Calculated results with some random noise added

With approximate HSE, we obtain for Sc on Hf's site next to Zr on Hf's site in monoclinic HfO2 [P21/c] a binding energy (positive if they attract) (Sc_Hf(-1) + Zr_Hf(0) → Sc_Hf–Zr_Hf(-1)) of -0.09 eV.
With approximate HSE, we obtain for Sb on Si's site next to interstitial F in diamond cubic Si [Fd-3m] a binding energy (positive if they attract) (between neutral defects) of 1.66 eV.